Output of a DFT surrogate for real and hypothetical materials.

At the ML-r²SCAN level, amorphous SiO2/HfO2 with a mixed-oxide dipole layer (75% Nb, 25% In) (remark: a learned potential made the glass; this method failed a lab check; the HfO2 is largely crystalline) shows a Vth change of -0.18 V.

At the ML-r²SCAN level, amorphous SiO2/HfO2 with a mixed-oxide dipole layer (50% Li, 50% Zr) (remark: a learned potential made the glass; this method failed a lab check; the HfO2 is largely crystalline) shows a Vth change of -0.56 V.

At the ML-r²SCAN level, amorphous SiO2/HfO2 with a mixed-oxide dipole layer (75% Zr, 25% Sr) (remark: a learned potential made the glass; this method failed a lab check; the HfO2 is largely crystalline) shows a Vth change of -0.42 V.

According to ML-r²SCAN, amorphous SiO2/HfO2 with an oxide layer of 75% Tb and 25% Ba (remark: a learned potential made the glass; this method failed a lab check; the HfO2 is largely crystalline) has a Vth change of -0.72 V.